Pd₃Sn₂Te₂ in R-3m, No. 166 | ML-r2SCAN | E_coh: 3.68 eV atom⁻¹
Ca₂LaCd₃ in Cmmm, No. 65 | ML-r2SCAN | E_coh: 2.26 eV atom⁻¹
Rb₂NaCo₂ in C2/c, No. 15 | ML-r2SCAN | E_coh: 2.10 eV atom⁻¹
Ca2Pt4Si3Sb in I4/m | ML-r2SCAN | E_coh: 5.27 eV atom⁻¹
InAl(ScO₃)₂ in R32, No. 155 | ML-r2SCAN | E_coh: 6.25 eV atom⁻¹
MgMn2Ga3Ni2Ru in I4/mmm | ML-r2SCAN | E_coh: 3.90 eV atom⁻¹
Y₃HfZrFe₃Ir₄ in P3m1, No. 156 | ML-r2SCAN | E_coh: 6.25 eV atom⁻¹
K₄Ti₂ZnAs₄ in P-42m, No. 111 | ML-r2SCAN | E_coh: 3.05 eV atom⁻¹
Ti₂Bi₂Te₃S₃ in P2₁/c, No. 14 | ML-r2SCAN | E_coh: 3.81 eV atom⁻¹
Hg₃Co₂P₄ in P1, No. 1 | ML-r²SCAN+rVV10 | E_coh: 3.00 eV atom⁻¹
Sr3Be6Fe9Ni2 in R3m | ML-r2SCAN | E_coh: 3.90 eV atom⁻¹
Pd₅Ge₂ in Cmc2₁, No. 36 | ML-r2SCAN | E_coh: 4.46 eV atom⁻¹
Ti₁₂P₅CN₅O in R32, No. 155 | ML-r2SCAN | E_coh: 6.13 eV atom⁻¹
Lu2RuO5 in P-1 | ML-r2SCAN | E_coh: 6.47 eV atom⁻¹
Ru₃Ge₂ in P4₁32, No. 213 | ML-r2SCAN | E_coh: 5.47 eV atom⁻¹
Rb₄Ag₃F₁₀ in I4/mmm, No. 139 | ML-r2SCAN | E_coh: 3.38 eV atom⁻¹
K₂Co₃O₆ in C2, No. 5 | ML-r2SCAN | E_coh: 4.41 eV atom⁻¹
HfFe₃Ag₂Sb₄ in P2₁/m, No. 11 | ML-r²SCAN+rVV10 | E_coh: 3.91 eV atom⁻¹
Ca₄MnAs₄ in P4₂/nmc, No. 137 | ML-r²SCAN+rVV10 | E_coh: 3.88 eV atom⁻¹
V2Fe2NiMo in P41212 | ML-r2SCAN | E_coh: 4.86 eV atom⁻¹
Sr2Au4SiGe3 in P-4m2 | ML-r2SCAN | E_coh: 3.90 eV atom⁻¹
Cu₉Bi₈As₃Pt₈ in Cmme, No. 67 | ML-r2SCAN | E_coh: 3.96 eV atom⁻¹
BaAsTe3 in P21/c | ML-r2SCAN | E_coh: 3.15 eV atom⁻¹
CaAu₅Zn₂ in Immm, No. 71 | ML-r2SCAN | E_coh: 3.12 eV atom⁻¹
HfZrZn₁₀InTe₁₉ in C2/m, No. 12 | ML-r2SCAN | E_coh: 2.75 eV atom⁻¹
BaPdPt in I4/mmm | ML-r2SCAN | E_coh: 4.56 eV atom⁻¹
Mn₂CrCo₂Ni₃ in R3m, No. 160 | ML-r2SCAN | E_coh: 4.26 eV atom⁻¹
Pd14CdSb in Cm | ML-r2SCAN | E_coh: 4.00 eV atom⁻¹
Sc₂OsPb in P4/mmm, No. 123 | ML-r²SCAN+rVV10 | E_coh: 5.54 eV atom⁻¹
Mg2Zr5B4N4 in P3m1 | ML-r2SCAN | E_coh: 6.41 eV atom⁻¹
ZnAg₄MgS₄ in P-3m1, No. 164 | ML-r2SCAN | E_coh: 3.16 eV atom⁻¹
Zr₅Nb₁₄B₄N₁₃O₄ in P3m1, No. 156 | ML-r2SCAN | E_coh: 7.06 eV atom⁻¹